# Surrogate-model predictions for possibly hypothetical materials

| Crystal | Space group | Case | Method | Remark | Result |
|---|---|---|---|---|---|
| EuSeO₄ | Cmcm | - | ML-r2SCAN | - | estimated band gap Eg 0.00 eV |
| La₃Mn/hafnium oxide interface | - | - | ML-r2SCAN | a learned potential made the glass; this method failed a lab check | effective gate work function φm,eff 3.30 eV |
| Ga₆Zn | R3̄ | (011̄5) facet | ML-r2SCAN | - | E_vac − EF 4.18 eV |
| Ca₆Be₂P₄Pt₃N₁₄ | I4/mmm | - | ML-r2SCAN | - | estimated band gap Eg 0.27 eV |
| amorphous Ta₀.₄₇Si₀.₄₁Ti₀.₁₂O₂.₂₃₅ | - | - | ML-r2SCAN | a learned potential made the glass | DC dielectric constant 10.5 |
| PdCuF₄ | Pc | - | ML-r2SCAN | - | valence-band hole effective mass 6.4 m_e |
| InGa3(BO3)4 | R32 | - | ML-r2SCAN | without LO-TO splitting | highest Γ-point phonon frequency 1326 cm⁻¹ |
| ZnLa₆Ge₂S₁₄ | P3 | - | ML-HSE06 | - | formation enthalpy -1.81 eV per atom |
| Mg5Al2Te8 | I-4m2 | - | ML-HSE06 | - | estimated band gap Eg 2.46 eV |
| LaGaO3 | P21/m | - | ML-r2SCAN | - | r2SCAN-BTE orientationally averaged lattice thermal conductivity at 300 K in the isotopically pure limit 5.4 W/m-K |
| VBaAgO₄ | Pmm2 | - | ML-r2SCAN | - | total (electronic + ionic) dielectric constant 12.9 |
| gallium arsenide (110) contacted by ZrPt₃ | - | - | ML-r²SCAN with HSE06 band edges | this method failed a lab check | Schottky barrier Φn 0.58 eV |